Values estimated by a neural network for real and hypothetical materials (not simulated directly)

HfMnAs2 [P-3m1, trigonal]; ML-r2SCAN meta-GGA; intraband plasma frequency 3.54 eV